A fitted model's guesses for real and hypothetical materials:

[ML-DFT-r2SCAN] CuAgAl [I4mm]: reflectivity for light of wavelength 650 nm = 66.2 %
[ML-r2SCAN+rVV10] KNiPu₂S₄ [Cmcm]: reflectivity for light of wavelength 650 nm = 25.5 %
[ML-DFT-r2SCAN] Ca2TiPd4In3 [P-4m2]: reflectivity for light of wavelength 650 nm = 63.9 %
[ML-DFT-r2SCAN] La₈ZnBi₂ [C2/m]: reflectivity for light of wavelength 650 nm = 60.6 %
[ML-DFT-r2SCAN] CaWPd₂B [P4/mmm]: reflectivity for light of wavelength 650 nm = 50.7 %
[ML-DFT-r2SCAN] UGa₃Pd₁₀Pt₂Au₁₄ [I4mm]: reflectivity for light of wavelength 650 nm = 63.3 %
[ML-DFT-r2SCAN] La2Mg6In [P-3m1]: reflectivity for light of wavelength 650 nm = 64.1 %
[ML-DFT-r2SCAN] LaZn [Pm3̄m]: reflectivity for light of wavelength 650 nm = 60.6 %
[ML-DFT-r2SCAN] Hf₅In₆ [Immm]: reflectivity for light of wavelength 650 nm = 54.5 %
[ML-DFT-r2SCAN] Ba6Pd2P [Pnnm]: reflectivity for light of wavelength 650 nm = 34.2 %
[ML-DFT-r2SCAN] Ti₄AlSnN₂ [P6̄m2]: reflectivity for light of wavelength 650 nm = 50.0 %
[ML-DFT-r2SCAN] WAl₁₀ [Fd3̄m]: reflectivity for light of wavelength 650 nm = 65.1 %